However they are worded, all statements below give machine-learned estimates of the named method's results, not calculations or measurements. Some random noise has been added.

[surrogate r2SCAN meta-GGA] The separation energy per unit area (after relaxation, impurity kept on the side that minimizes the energy) for the Ga(010)/SiC(11-20) (4H type) interface after the addition of 7.5 atoms/nm² of magnesium (remark: not checked against measurements) is about 1.4 J/m².
The value we adopt for the surrogate HSE06 hybrid DFT binding energy (positive if they attract) (between neutral defects) of a complex of molybdenum in an interstitial position and a carbon-on-oxygen substitution (Mo$_\text{i}$–C$_\text{O}$) in rutile titanium(IV) oxide (P4$_2$/mnm, tetragonal) is 3.6 eV.
Result for magnesium on the Si sublattice at the plane of contact between Nb3Ge (A15) and Si(001) (remark: an idealized interface), surrogate r2SCAN meta-GGA level, interface segregation energy: -2.9 eV.
For reference, the surrogate HSE06 hybrid DFT incremental interstitial binding energy for the defect in Si made by adding interstitial titanium to a vacancy with three Ga on neighbouring lattice sites (remark: all defects neutral) is 1.14 eV.
Entry for the K(110)/Sc-ended aluminium diboride-structured ScB2(0001) interface after the addition of zirconium at an areal density of 11.7 nm^-2 (remark: this method has passed no lab check, and failed one on pairs that react): surrogate r2SCAN+rVV10 relaxed interfacial work of separation = 0.8 J/m².
The interfacial work of separation for TiN(001) on TiSi2(001) (C49 type) with 5.3 atoms of hydrogen per square nanometre where the two meet (remark: not checked against measurements), according to surrogate r2SCAN meta-GGA, is 0.68 J/m².
Note that the surrogate r2SCAN meta-GGA separation energy per unit area (after relaxation, impurity kept on the side that minimizes the energy) for an interface holding titanium at an areal density of 5.7 nm^-2 between Os(0001) and ZrO2-ended cubic perovskite-structured BaZrO3(001) (remark: not checked against measurements) is 2.42 J/m².
System: Al(001) deposited over 7.4 oxygen atoms per square nanometre on aluminium diboride-structured MgB2(10-11) (remark: this method has passed no lab check, and failed one on pairs that react); functional: surrogate r2SCAN+rVV10; work of adhesion (energy per area to part the interface into relaxed surfaces, leaving the impurity where the energy is lower): 1.7 J/m².
[surrogate HSE06 hybrid DFT] The binding energy (positive if they attract) (between neutral defects) for the Y–Pd complex (Y_Sn–Pd_i) in rutile SnO2 (P42/mnm) is 3.2 eV.
When Sb(0001) bonded to K2NiF4-structured Sr2TiO4(001) with 10.0 atoms of boron per square nanometre in between (remark: not checked against measurements) is treated with surrogate r2SCAN meta-GGA, the impurity-modified work of separation is 0.6 J/m².
At the surrogate r2SCAN+rVV10 level, the relaxed work of adhesion for a film of Cu(001) on W5Si3-structured W5Si3(101) with a sheet density of 1.2e15 nitrogen atoms per cm² at the interface (remark: this method has passed no lab check, and failed one on pairs that react) is 1.97 J/m².
For the relaxed work of separation (impurity left on the energetically preferred surface) for the Sb(0001)/Zr-ended aluminium diboride-structured ZrB2(0001) interface with 9.6 atoms/nm² of boron (remark: not checked against measurements), the surrogate r2SCAN meta-GGA value is about 1.60 J/m².
When the V3Ge (relaxed from COD 1538974)/SiGe(110) heterointerface hosting the S_Si substitutional defect (remark: an idealized interface) is treated with surrogate r2SCAN meta-GGA, the segregation energy (negative when the best interface site is more stable than a site inside the semiconductor) is -2.38 eV.
For Cr(110) deposited over hydrogen at a coverage of 0.62 ML on fluorite-structured CaF2(111) (remark: not checked against measurements), we find the surrogate r2SCAN meta-GGA relaxed separation energy per unit area to be about 0.5 J/m².
For the TiN(001)/TaN(001) (rock salt type) junction incorporating 7.8 atoms of silicon per square nanometre (remark: this method has passed no lab check, and failed one on pairs that react), the work of separation after relaxation expected from surrogate r2SCAN+rVV10 is 2.3 J/m².
For the La(111)/rock salt-structured TiN(001) junction incorporating phosphorus at an areal density of 4.5 nm^-2 (remark: not checked against measurements), surrogate r2SCAN meta-GGA gives the work of separation as about 1.0 J/m².
Q: What is the surrogate r2SCAN meta-GGA segregation energy (minimum dopant energy over interface sites minus its energy within the semiconductor) for the boron interstitial at the boundary between Si(001) and a film of Y5Ge3 (remark: an idealized interface)? A: -3.8 eV.
In this work, the work of adhesion (energy per area to part the interface into relaxed surfaces, leaving the impurity where the energy is lower) for a film of Nb(110) on zircon-structured HfSiO4(101) with boron at an areal density of 12.0 nm^-2 at the interface (remark: this method failed a lab check: a work of adhesion's change between two substrates) at the surrogate r2SCAN+rVV10 level is about 1.3 J/m².
